Estimates, from a fitted model

# ML-estimated band gap [eV]; ML-estimated heat of formation [eV/atom]
KTa3Sb4O15 3.83 -2.30
IrMnSe3 0.65 -0.54
CsAl0.7W1.3O6 4.22 -2.49
SnB4Pd2S9 1.56 -0.50
Dy0.1Y1.9Se3 1.95 -2.13
Tl4Bi8Sn5Se24 0.60 -0.38
Ga3Bi3Sb4Te3S24 1.48 -0.34
Ba9Hf3Si2Se19 1.93 -1.84